Machine-learning estimates, not calculations

| Compound | Theory | Remark | Work of separation [J/m²] |
|---|---|---|---|
| Im-3m W(111) on Pm-3m TiRu(110) | ML-r2SCAN+rVV10 | - | 4.52 |
| cubic NiSi2(111) deposited on hexagonal Sc5Ge3(0001) | ML-r2SCAN+rVV10 | - | 2.53 |
| tetragonal YSi2(001) deposited on rhombohedral NaLuS2(10-14) | ML-r2SCAN+rVV10 | this method failed a lab check: work of separation | 0.76 |
| monoclinic HfTe3(001) deposited on cubic HfC(100) | ML-r2SCAN+rVV10 | - | 0.71 |
| tetragonal Ta4N5(001) deposited on rhombohedral CuGaO2(01-12) | ML-r2SCAN+rVV10 | this method failed a lab check: work of separation | 1.38 |
| R-3m Al4C3(0001) on Fm-3m CsF(100) | ML-r2SCAN+rVV10 | - | 0.61 |
| tetragonal Co2B(101) deposited on cubic Cu15Si4(110) | ML-r2SCAN+rVV10 | - | 3.84 |
| cubic Cu3Au(111) deposited on cubic YH2(110) | ML-r2SCAN+rVV10 | - | 1.97 |
| corundum-type In2O3(01−12)–Mg(0001) interface | ML-r2SCAN+rVV10 | this method failed a lab check: a work of adhesion's change between two substrates | 2.47 |
| P6/mmm YbSi2(10-11) on I4/mmm Sr4As2O(101) | ML-r2SCAN+rVV10 | this method failed a lab check: work of separation | 0.9 |
| orthorhombic NiSb2(110) deposited on orthorhombic BaPd(010) | ML-r2SCAN+rVV10 | - | 1.67 |
| cubic ZrOS(110) deposited on cubic CdTe(110) | ML-r2SCAN+rVV10 | - | 0.41 |
| cubic HoRh(110) deposited on hexagonal LaBr3(10-10) | ML-r2SCAN+rVV10 | this method failed a lab check: work of separation | 0.71 |
| rhombohedral Bi3Se4(0001) deposited on cubic NbN(100) | ML-r2SCAN+rVV10 | - | 1.33 |
| tetragonal Rb2CaH4(001) deposited on tetragonal AgTaF6(001) | ML-r2SCAN+rVV10 | - | 0.84 |
| trigonal Co2AlSi2(0001) deposited on rhombohedral RbErS2(0001) | ML-r2SCAN+rVV10 | this method failed a lab check: work of separation | 0.39 |